Formula & Symmetry & Case & Method & Remark & Result \\
\hline
Ni(001) on LaInO3(001) (orthorhombic perovskite structure) & - & - & ML-r²SCAN+rVV10 with HSE06 band edges & - & n-type barrier height 1.5 eV \\
film of RbCaF₃(100) (Pm-3m) on FeAs₂(101) (Pnnm) & - & - & ML-r²SCAN+rVV10 with HSE06 band edges & - & valence band discontinuity ΔE_v (positive if higher in RbCaF₃) -4.5 eV \\
cubic Os & Im-3m, No. 229 & Ru at infinite dilution & ML-r2SCAN & - & enthalpy of solution from the pure element 0.1 eV \\
In0.6875Ga0.3125As/In0.5Al0.25Ga0.25As on Al0.0625In0.9375As(001) & - & - & ML-HSE06 + spin-orbit coupling & this method failed a lab check & conduction band discontinuity ΔE_c (positive if higher in In₀.₅Al₀.₂₅Ga₀.₂₅As) 0.3 eV \\
orthorhombic Na₂NiS₂ & Cmc2₁, No. 36 & (100) facet & ML-r²SCAN+D4 & - & valence band maximum below the vacuum level 4.0 eV \\
orthorhombic Y₂₀CuRh₃W₁₆ & Pmna, No. 53 & - & ML-r²SCAN+rVV10 & - & modulus of rigidity 43 GPa \\
MgGeAs₂(001) (I-42d) covered by YF₃(101) (Pnma) & - & - & ML-r²SCAN+rVV10 & this method failed a lab check & work of interfacial separation 0.7 J/m^2 \\
Ba2Y2Ga4O11 & Cm & (201) surface & ML-r2SCAN & - & γ_surf 1.1 J/m^2 \\
orthorhombic TbBiSe₃ & Pnma, No. 62 & (211) facet & ML-r²SCAN+rVV10 & 4f levels left out & valence band maximum below the vacuum level 5.5 eV \\
tetragonal ordered Ba₀.₅Ca₀.₅F₂ & I4₁/amd, No. 141 & - & ML-r2SCAN & - & m_e* 0.6 mₑ \\
HfTe₂ (2L) & - & - & ML-r²SCAN+rVV10 & this method failed a lab check & interlayer separation energy 0.31 J/m^2 \\
rhombohedral Cd₂AlTaO₆ & R-3, No. 148 & - & ML-r2SCAN & - & m_e* 0.4 mₑ \\
Mn5Co5Sn2 & C2/m & (001) surface & ML-RPBE & - & RPBE ΔE_ads(*O) -0.6 eV \\
hexagonal ScZrTc₃Ru & P6₃mc, No. 186 & - & ML-PBEsol & - & compression modulus 223 GPa \\
amorphous Mg40Al38Si12Ta10 oxide & - & - & ML-HSE06 & a learned potential made the glass & predicted E_gap (incl. tail states) 5.2 eV \\
monoclinic GaNb₃O₉ & P2₁, No. 4 & (001) facet, from the bulk band edges & ML-HSE06 & - & valence band maximum below the vacuum level 8.9 eV \\
Ge2TeS3 & P2221 & (201) surface & ML-r²SCAN+rVV10 & - & γ_surf 0.5 J/m^2 \\
F-43m YNiSb(110) on C2/c SnNb2O6(001) & - & - & ML-r²SCAN+rVV10 & this method failed a lab check & work of interfacial separation 1.5 J/m^2 \\
TiNi₂Ga on top of F-terminated diamond(110) & - & - & ML-r²SCAN with HSE06 band edges & this method failed a lab check & n-type barrier height 0.8 eV \\
interface between Ni(001) and ZrO2-terminated cubic perovskite-type BaZrO₃(001) & - & - & ML-r²SCAN+rVV10 & this method failed a lab check & work of separation (WoS) 1.7 J/m^2 \\
monoclinic Cs₂MnI₄ & P2₁/m, No. 11 & - & ML-r²SCAN+U+rVV10 & - & m_e* 1.6 mₑ \\
film of CaTiO₃(010) (Pnma) on BaSnO₃(110) (Pm-3m) & - & - & ML-r²SCAN+rVV10 with HSE06 band edges & - & valence band discontinuity ΔE_v (positive if higher in CaTiO₃) 0.2 eV \\
amorphous Be₀.₈Zr₀.₂O₁.₂/GaN heterojunction & - & - & ML-r²SCAN with hybrid band edges & a learned potential made the glass; this method failed a lab check & conduction band offset (CBO, Be₀.₈Zr₀.₂O₁.₂ minus GaN) 2.3 eV \\
GeTe(110) (Fm-3m) covered by LaCuO₃(01-12) (R-3c) & - & - & ML-r²SCAN+rVV10 & this method failed a lab check & work of interfacial separation 2.7 J/m^2 \\